# Approximate values from a learned model for materials that may not exist

Q: What does ML-r²SCAN with HSE06 band edges give for the ScAl₃/3C-SiC(110) metal-semiconductor junction (remark: this method failed a lab check)?
A: The φ_Bn is 0.60 eV.

Task: estimate the ML-r²SCAN with HSE06 band edges result for the Ag₃In/ZnO(0001) metal-semiconductor junction (remark: this method failed a lab check).
Answer: φ_Bn -0.16 eV

Q: What does ML-r²SCAN with HSE06 band edges give for TiCu2Al on SiGe(110) (remark: this method failed a lab check)?
A: The φ_Bn is 0.51 eV.

Task: estimate the ML-r²SCAN with HSE06 band edges result for the TaC/AlGaAs₂(110) metal-semiconductor junction (remark: this method failed a lab check).
Answer: φ_Bn 0.66 eV

Task: estimate the ML-r²SCAN with HSE06 band edges result for the YPd₃/AlN(0001) metal-semiconductor junction (remark: this method failed a lab check).
Answer: φ_Bn 2.81 eV

Task: estimate the ML-r²SCAN with HSE06 band edges result for the La₂Sb/Si(111) metal-semiconductor junction (remark: this method failed a lab check).
Answer: φ_Bn 0.31 eV

Task: estimate the ML-r²SCAN with HSE06 band edges result for the ScGe/InAlAs₂(001) metal-semiconductor junction (remark: this method failed a lab check).
Answer: φ_Bn 0.31 eV

Task: estimate the ML-r²SCAN with HSE06 band edges result for the PtZn/Ge(110) metal-semiconductor junction (remark: this method failed a lab check).
Answer: φ_Bn 0.56 eV